Estimates only: a machine-learned model predicted what each named method would give, and no value below is a calculation or measurement. Some random noise has been added.

With the estimated r²SCAN+rVV10 functional, the relaxed interfacial work of separation for Ag(111) on W-terminated WC(0001) with Cl at 5.9 atoms per nm² between them (remark: this method has passed no lab check, and failed one on pairs that react) works out to about 0.4 J m-2.
For reference, the estimated r2SCAN meta-GGA relaxed film-substrate work of separation for the interface between Au(111) and RuO₂(101) containing 0.62 ML of Cl (remark: not checked against measurements) is about 0.45 J m-2.
This section concerns a film of Al₃Sc(111) on B-terminated HfB₂(0001) with an amount of Ti equivalent to 0.62 ML at the interface (remark: this method has passed no lab check, and failed one on pairs that react), whose interfacial work of separation (both surfaces relaxed, impurity retained by the one that binds it more strongly) in estimated r²SCAN+rVV10 is 4.09 J m-2.
Within the estimated r2SCAN meta-GGA approximation, the relaxed film-substrate work of separation for the W(110)/α-cristobalite-structured SiO₂(111) stack with F at a coverage of 0.80 ML between the layers (remark: not checked against measurements) takes the value 0.2 J m-2.
Q: What is the estimated r2SCAN meta-GGA work of adhesion (energy per area to part the interface into relaxed surfaces, leaving the impurity where the energy is lower) for Re(0001) in contact with PdSi(011) across an interface containing Cl at a coverage of 0.38 ML (remark: not checked against measurements)? A: 0.6 J m-2.
Modelling an interface holding P at a dose of 5.8e14 cm^-2 between Cr(110) and Si₂N₂O(010) (remark: this method failed its lab check) with estimated r²SCAN+rVV10, one finds that the relaxed interfacial work of separation is 0.9 J m-2.
Our estimated r²SCAN+rVV10 estimate of the relaxed film-substrate work of separation for the Sn(100)/Ni₂Si(210) boundary decorated with 13.7 N atoms per square nanometre (remark: this method has passed no lab check, and failed one on pairs that react) is about 0.9 J m-2.
Entry for the interface between K(110) and LaAlO₃(11-20) containing Ti impurities at 1.2e15 cm⁻² (remark: not checked against measurements): estimated r2SCAN meta-GGA work of adhesion (energy per area to part the interface into relaxed surfaces, leaving the impurity where the energy is lower) = 0.67 J m-2.
The table lists the estimated r2SCAN meta-GGA relaxed work of adhesion for the Co(0001)/quartz-structured SiO₂(0001) boundary decorated with H impurities at 1.3e15 cm⁻² (remark: not checked against measurements) as 0.07 J m-2.
Method: estimated r²SCAN+rVV10; property: film-substrate work of separation (including relaxation, with the impurity remaining on the surface where it is more stable); structure: the In(101)-on-NbSi₂(0001) interface carrying N at a dose of 8.8e14 cm^-2 (remark: this method has passed no lab check, and failed one on pairs that react); value: 0.9 J m-2.
In estimated r²SCAN+rVV10, the interfacial work of separation (both surfaces relaxed, impurity retained by the one that binds it more strongly) associated with a layer of In(101) on a substrate of HfN(001) with F at an areal density of 13.4 nm^-2 sandwiched between them (remark: this method has passed no lab check, and failed one on pairs that react) is 0.8 J m-2.
Within estimated r²SCAN+rVV10, the relaxed work of separation for a film of Co(0001) on Ta₂O₅(100) with 10.0 atoms of Cl per square nanometre at the interface (remark: this method failed a lab check: a work of adhesion's change between two substrates) comes to about 0.41 J m-2.
For the interfacial work of separation (both surfaces relaxed, impurity retained by the one that binds it more strongly) for the Sn(100)/HfGeO₄(001) interface with 12.8 O atoms per square nanometre (remark: this method failed a lab check: a work of adhesion's change between two substrates), the estimated r²SCAN+rVV10 value is about 0.9 J m-2.
Question: For Ta(110) on ZrO2-terminated BaZrO₃(001) with 12.8 atoms of H per square nanometre where the two meet (remark: this method failed a lab check: a work of adhesion's change between two substrates), what is the relaxed separation work (lower of the values for leaving the impurity on the film or on the substrate) in estimated r²SCAN+rVV10? Answer: about 0.91 J m-2.
